* Fe4Co4N (I4/mmm): ML-hybrid DFT (HSE06) predicted VBM–CBM gap 0.00 eV
* rhombohedral Ca12CdO6(O2)7 (R-3, no. 148): ML-hybrid DFT (HSE06) predicted VBM–CBM gap 4.66 eV
* CuAgAsF8 (I222): ML-DD-r2SCANH predicted VBM–CBM gap 5.56 eV
* tetragonal SrCaZn2Ge2 (P4mm, no. 99): ML-hybrid DFT (HSE06) predicted VBM–CBM gap 0.00 eV
* trigonal Rb2Mg3Mo6O16 (P-3m1, no. 164): ML-hybrid DFT (HSE06) predicted VBM–CBM gap 2.53 eV
* α-Gd2Si2O7: ML-hybrid DFT (HSE06) predicted VBM–CBM gap 6.50 eV
* rhombohedral Ca7Cd4As4Te5 (R-3m, no. 166): ML-DD-RSH-CAM with spin-orbit coupling predicted VBM–CBM gap 1.68 eV
* monoclinic CaZrTi2O7 (C2, no. 5): an ML model of an optimally tuned hybrid with spin-orbit coupling predicted VBM–CBM gap 6.26 eV
* monoclinic Sr3NiS2O7 (P21/c, no. 14): ML-GW (G0W0 from HSE06) predicted VBM–CBM gap 4.48 eV
* RbW3Cl9 (P-3): ML-hybrid DFT (HSE06) predicted VBM–CBM gap 1.66 eV
* rhombohedral BaAl2H8 (R-3m, no. 166): ML-hybrid DFT (HSE06) predicted VBM–CBM gap 4.82 eV
* monoclinic Bi7Cu8Al(P2Se6)8 (C2, no. 5): ML-HSE06+D3 predicted VBM–CBM gap 1.51 eV
* tetragonal Zn2GeSnP4 (I-4, no. 82): ML-DD-r2SCANH with spin-orbit coupling predicted VBM–CBM gap 1.81 eV
* rhombohedral Tl2RbRh3F12 (R-3m, no. 166): ML-hybrid DFT (HSE06) predicted VBM–CBM gap 3.13 eV
* Tl2SrTe2 (R-3m): ML-hybrid DFT (HSE06) predicted VBM–CBM gap 1.50 eV
* FrLiLa2O4 (Cmcm): ML-DD-RSH-CAM predicted VBM–CBM gap 5.84 eV
* monoclinic NaCrP2O7 (P21/c, no. 14): ML-hybrid DFT (HSE06) predicted VBM–CBM gap 5.06 eV
* CuBe2P2N5 (Cmc21): ML-hybrid DFT (HSE06) predicted VBM–CBM gap 3.94 eV
* trigonal K3CaNp2O9 (P3m1, no. 156): ML-hybrid DFT (HSE06) predicted VBM–CBM gap 2.75 eV
* tetragonal SrBe3SeO4 (I-4, no. 82): ML-HSE06+D3 predicted VBM–CBM gap 3.14 eV
* orthorhombic GeC5 (Pbam, no. 55): ML-hybrid DFT (HSE06) predicted VBM–CBM gap 0.21 eV
* Sr24CoW7O48 (I-4): ML-hybrid DFT (HSE06) predicted VBM–CBM gap 1.86 eV
* Pb26HgS27 (Fm-3m): an ML model of an optimally tuned hybrid with spin-orbit coupling predicted VBM–CBM gap 0.53 eV
* Tb2GaTe (Cmcm): ML-hybrid DFT (HSE06) (remark: 4f levels left out) predicted VBM–CBM gap 0.00 eV
* monoclinic PbZrO3 (Cm, no. 8): ML-GW (G0W0 from HSE06) predicted VBM–CBM gap 4.30 eV
* trigonal NpGe13H22I2O10 (P3, no. 143): ML-hybrid DFT (HSE06) predicted VBM–CBM gap 2.39 eV
* hexagonal NaPt2S3 (P63mc, no. 186): ML-hybrid DFT (HSE06) predicted VBM–CBM gap 2.01 eV
* CsRbF2 (I4/mcm): ML-hybrid DFT (HSE06) predicted VBM–CBM gap 7.26 eV
* orthorhombic FrPdH (Cmcm, no. 63): ML-hybrid DFT (HSE06) predicted VBM–CBM gap 1.83 eV
* CsU(VO4)2 (Cc): ML-hybrid DFT (HSE06) predicted VBM–CBM gap 3.12 eV
* AgCrHfSe4 (Imma): ML-hybrid DFT (HSE06) predicted VBM–CBM gap 1.12 eV
* orthorhombic YScTe3 (Fddd, no. 70): ML-hybrid DFT (HSE06) predicted VBM–CBM gap 0.79 eV